Approximate values: calculated results with some random noise added.

Q: What is the approximate HSE segregation energy (from the interior of GaAs) for interstitial Cu at the AlAs/GaAs(001) interface (1.56×10¹⁴ atoms/cm²)? A: about -0.1 eV.
Based on approximate r²SCAN, the segregation energy (from the interior of Si0.5Ge0.5) for the Si0.5Ge0.5/Si(111) heterojunction with Sb on an interfacial Ge or Si site (1.95×10¹⁴ atoms/cm²) (remark: the alloy is an ordered stand-in) is estimated at -0.05 eV.
For In in place of Al or Ga at the interface of AlN on GaN(0001) (0.71×10¹⁴ per cm²), the approximate r²SCAN segregation energy (from the interior of GaN) is -0.26 eV.
Approximate r²SCAN segregation energy (from the interior of Si) for Ga substituting for Ge or Si at the Ge/Si(110) heterointerface (1.59×10¹⁴ atoms/cm²): -0.5 eV.
In the case of Sn substituting for Ge or Si at the Ge/Si(110) heterointerface (1.59×10¹⁴ atoms/cm²), the segregation energy (from the interior of Ge) from approximate HSE is -0.08 eV.
The approximate r²SCAN value of the segregation energy (from the interior of Al0.25Ga0.75As) for Cd in place of Al or Ga at the interface of Al0.25Ga0.75As on GaAs(001) (1.56×10¹⁴ per cm²) is about 0.0 eV.
The approximate r²SCAN functional places the segregation energy (from the interior of Si0.25Ge0.75) for Se in place of Ge or Si at the interface of Ge on Si0.25Ge0.75(001) (0.79×10¹⁴ per cm²) (remark: the alloy is an ordered stand-in) at 0.03 eV.
For a system consisting of Bi in place of As at the interface of In0.25Ga0.75As on GaAs(001) (1.56×10¹⁴ per cm²), the approximate r²SCAN segregation energy (from the interior of GaAs) is -0.03 eV.
Entry for Mn substituting for Ga or In at the In0.25Ga0.75As/GaAs(001) interface (1.56×10¹⁴ atoms/cm²): approximate r²SCAN segregation energy (from the interior of In0.25Ga0.75As) = 0.02 eV.
In this work, the segregation energy (from the interior of Ge) for Sb in place of Ge or Si at the interface of Si0.5Ge0.5 on Ge(001) (1.55×10¹⁴ per cm²) (remark: the alloy is an ordered stand-in) at the approximate r²SCAN level is -0.08 eV.
Property: segregation energy (from the interior of Si); system: Be substituting for Ge or Si at the Ge/Si(001) heterointerface (0.84×10¹⁴ atoms/cm²); approximate r²SCAN value: -1.2 eV.
With approximate HSE, the segregation energy (from the interior of Ge) for C_Ge at the GaAs/Ge(001) heterointerface (1.55×10¹⁴ atoms/cm²) is -0.3 eV.
Q: What is the approximate HSE segregation energy (from the interior of Si) for Cu as an interstitial at the interface of Ge on Si(110) (1.59×10¹⁴ per cm²) (remark: another sort of site lies lower)? A: 0.0 eV.
Here the segregation energy (from the interior of Ge) for the Cu interstitial at the interface between Ge and the Si(001) substrate (1.69×10¹⁴ atoms/cm²) (remark: another sort of site lies lower) is given by approximate r²SCAN as about -0.5 eV.
The predicted segregation energy (from the interior of Si) for Br as an interstitial at the interface of Si0.5Ge0.5 on Si(110) (1.19×10¹⁴ per cm²) (remark: another sort of site lies lower; the alloy is an ordered stand-in), using approximate r²SCAN, is -0.19 eV.
The approximate r²SCAN value of the segregation energy (from the interior of Si0.5Ge0.5) for the Si0.5Ge0.5/Si(110) heterojunction with C on an interfacial Ge or Si site (0.6×10¹⁴ atoms/cm²) (remark: the alloy is an ordered stand-in) is about -0.20 eV.
The predicted segregation energy (from the interior of Si0.75Ge0.25) for Tl in place of Ge or Si at the interface of Si0.75Ge0.25 on Si(001) (0.84×10¹⁴ per cm²) (remark: the alloy is an ordered stand-in), using approximate r²SCAN, is about 0.13 eV.
As for O substituting for As or P at the In0.5Al0.5As/InP(001) interface (1.43×10¹⁴ atoms/cm²), the segregation energy (from the interior of InP) with approximate r²SCAN comes out at -0.31 eV.
